Properties predicted by machine learning.

hexagonal Ti₃Cr₄N₄ (No. 194), (101̄1) facet by ML-PBEsol → γ_surf 2.6 J m-2
tetragonal Ca₄Rh₂Ag (No. 139), (3 1 2) facet by ML-r2SCAN → γ_surf 0.7 J m-2